Cs<sub>2</sub>PtTe<sub>2</sub>S (space group No. 2) was studied in ML-DFT-HSE06, where its predicted band-gap energy equals 1.30 eV.